Output of a DFT surrogate for materials that may not exist

[ML-r2SCAN meta-GGA] largely disordered Y3Pt in contact with a-Al2O3, with 4.5 O/nm² at the interface (remark: a learned potential made the glass): unrelaxed work of separation = 3.64 J m⁻²
[ML-r2SCAN meta-GGA] HfGa in contact with a-HfO2 (remark: a learned potential made the glass): unrelaxed work of separation = 2.48 J m⁻²
[ML-r2SCAN meta-GGA] La3Cd in contact with a-HfO2 (remark: a learned potential made the glass): unrelaxed work of separation = 2.98 J m⁻²
[ML-r2SCAN meta-GGA] CuOs in contact with a-HfSiO4 (remark: a learned potential made the glass): unrelaxed work of separation = 0.85 J m⁻²